Neural-network predictions (not simulated directly)

| Formula | Symmetry | Case | Functional | Remark | Result |
|---|---|---|---|---|---|
| a-SiO2/a-HfO2 (Sc oxide layer) | - | - | ML-r2SCAN | a learned potential made the glass; this method failed a lab check; the HfO2 is largely crystalline | Vth change -0.118 V |
| ML phosphorene supported on Re(0001) | - | - | ML-r2SCAN+rVV10 with HSE06 band edges | this method failed a lab check | Schottky barrier Φ_n 0.54 eV |
| Cu2ZnGeSe4 | Pba2 | Zn_Cu–Cu_Zn double antisite, charge: 0 | ML-r2SCAN | - | antisite pair formation energy (nearby sites) 0.23 eV |
| double-layer NbCoTe3 | - | - | ML-r2SCAN+rVV10 | this method failed a lab check | separation work 0.344 J/m^2 |